Properties predicted by machine learning for real and hypothetical materials (not calculations):

With ML-r2SCAN, we obtain for the (01-12) facet of Be3GdAs3 [No. 148] a C adsorption energy (r2SCAN) of 4.06 eV. With ML-RPBE, we obtain for the (11-1) facet of Y3Ni11P6Ru3Pt2 [No. 14] an E_ad of C using RPBE of 2.01 eV. Calculations on the (201) facet of PbLa2Ho2 [No. 127] with ML-r2SCAN yield a F adsorption energy (r2SCAN) of -3.34 eV. Calculations on the (110) facet of barium indium tantalate [No. 225] with ML-RPBE yield an E_ad of H using RPBE of -0.92 eV. Calculations on the (110) facet of W6TaSe8 [No. 2] with an ML model of the study of adsorption in HSE06 (starting from r2SCAN's structures) yield a HSE06 adsorption energy of H of -0.02 eV. Calculations on the (100) surface of FeCoAs6 [C2/m] with ML-RPBE yield an E_ad of O using RPBE of 0.89 eV. With ML-RPBE, we obtain for the (110) facet of Fe4Zn26AlTi7 [No. 139] an E_ad of O using RPBE of -1.62 eV. Calculations on the (0001) facet of AuPdCo [No. 155] with an ML model of the study of adsorption in HSE06 (starting from r2SCAN's structures) yield a ΔE_ads(N2) at the HSE06 level of 2.01 eV. Calculations on the (0001) facet of Ga2Mg [No. 194] with ML-RPBE yield a *OH adsorption energy ΔE from RPBE of -1.04 eV. With ML-r2SCAN, we obtain for the (21-30) surface of Zr4CuInC2 [P-6m2] a F adsorption energy (r2SCAN) of -2.90 eV. With an ML model of the study of adsorption in HSE06+D4 (starting from r2SCAN's structures), we obtain for the (111) surface of Y5Zn [P4/mmm] a CO adsorption energy (HSE06+D4) of -3.37 eV. With ML-r2SCAN, we obtain for the (10-10) facet of SnAuTi [No. 186] an O adsorption energy (r2SCAN) of -2.17 eV.